Machine-learning estimates, not calculations

Formula	Functional	Work of separation [J m-2]
Li2ZrF6(10-10)/BaMg2Bi2(10-11)	ML-r2SCAN+rVV10	0.39